# Output of a DFT surrogate

Within ML-r²SCAN+rVV10, RbCdTmCl6 (space group Pccn) is found to have an effective mass of a hole (m*h) of 8 m0.

Cs15PbBr3F15 (space group P2_1) was studied in ML-r²SCAN+rVV10, where its effective mass of a hole (m*h) equals 12 m0.